Machine-learned estimates follow: all values approximate what the named method would give, and none is a calculation or measurement. Some random noise has been added.

What does ML-predicted HSE06 give for the pair binding energy (energy of the isolated neutral defects minus that of the neutral pair) of Ru occupying one Ge site paired with Cu substituting for Si at nearest-neighbour distance in SiGe? 0.55 eV.
When Cl on the O sublattice in the first coordination shell of Nb at an interstitial site in rutile TiO2 is treated with ML-predicted HSE06, the pairing energy (isolated neutral defects minus neutral pair, positive if bound) is -0.71 eV.
With ML-predicted r2SCAN, the segregation energy (energy change on moving the dopant from inside the semiconductor to its most stable interface site) for the SrSi/SiGe(110) heterointerface hosting one Se atom in place of a host Si atom (remark: an idealized interface) is -2.5 eV.
Going by ML-predicted HSE06, the pair binding strength (energy by which the neutral pair lies below its separate neutral constituents) for substitutional Ga on the C site next to one Cr atom in place of a host C atom in C should be 0.8 eV.
As for the Pb (fcc)/SiGe(001) heterointerface hosting interstitial Mn (remark: an idealized interface), the interfacial segregation energy (energy at the preferred interface site, taking the semiconductor interior as zero) with ML-predicted r2SCAN comes out at -0.9 eV.
We consider Se substituting for Si with one Ru atom in place of a host Si atom as its nearest neighbour in SiGe, ordered as zinc blende (the real alloy is random) (remark: all defects neutral), for which the ML-predicted HSE06 defect-defect binding energy is about 1.55 eV.
ML-predicted r2SCAN puts the relaxed work of separation (cost per unit area of detaching the film, with the impurity on the more favourable face) for CuAu(101) on rutile-type SnO2(101) with C at a coverage of 0.85 ML trapped beneath the film (remark: not checked against measurements) at 0.21 J/m2.
For the Al_i defect adjacent to S at a site normally held by Si in SiGe, ordered as zinc blende (the real alloy is random), ML-predicted HSE06 gives the binding energy (drop in energy from two distant neutral defects to one neutral pair) as about 2.49 eV.
ML-predicted HSE06 neutral complex binding energy for a single Au atom replacing Hf as a nearest neighbour of interstitial W in HfO2 (P21/c): about 7.2 eV.
